Estimates, from a fitted model

# ML-estimated volume per atom [Å³]; ML-estimated formation enthalpy [eV atom⁻¹]
SrPHO$_4$ (P2$_1$, no. 4): 12.15, -2.71
Ni$_2$RbTe$_3$: 28.0, -0.47
Fe$_3$Co$_5$: 11.61, -0.09
Ba$_4$Al: 50.3, -0.09
NbBAu: 13.17, -0.44
ClF$_3$MnO$_4$Rb$_2$ (P2$_1$/c, no. 14): 17.01, -1.67
Mo6HAu11: 15.57, 0.08
chlorine monoxide (ClO): 21.2, -0.15